The following values are all machine-learning estimates of the named functional's results, rather than calculations or measurements. Some random noise has been added.

In estimated HSE06, the binding energy (cost of moving the two defects far apart, all species neutral) associated with S substituting for O directly beside Br on the O sublattice in θ-Al2O3 is -1.3 eV.
Within the estimated HSE06 approximation, the neutral-pair binding energy for Sn at a site normally held by Sr and one Co atom in place of a host Ti atom in adjacent positions in the SrTiO3 lattice takes the value about 2.7 eV.
The estimated HSE06 result for the association energy (energy released on pairing, with all species neutral) of Ni at a site normally held by B as a nearest neighbour of the Sc interstitial in BN (P63/mmc) is 4.2 eV.
Question: For Mo on the Y sublattice and S at a site normally held by O side by side in Y2O3 (Ia-3), what is the binding energy (separated minus paired, all defects neutral) in estimated HSE06? Answer: 1.31 eV.
Within the estimated HSE06 approximation, the defect binding energy (pair and separate parts all uncharged, positive means bound) for the 1NN complex of one O atom in an interstitial position with Cd substituting for La in hexagonal La2O3 takes the value 0.2 eV.
For the defect-pair binding energy (all species neutral, positive for attraction) of an extra Mn atom between lattice sites adjacent to interstitial Na in GaSb (F-43m), estimated HSE06 yields 1.2 eV.
The estimated HSE06 value of the neutral complex binding energy for the Li_Al substitutional defect and Sn substituting for Al in adjacent positions in the zinc-blende AlAs lattice is 2.1 eV.
The estimated HSE06 result for the neutral binding energy (referenced to the two isolated neutral defects, positive if pairing is favoured) of Ni substituting for Ti with an interstitial Mn atom as its nearest neighbour in SrTiO3 is 5.3 eV.
Entry for As occupying one C site directly beside Li substituting for Si in SiC (P63mc) (remark: all defects neutral): estimated HSE06 pair binding energy = 4.3 eV.
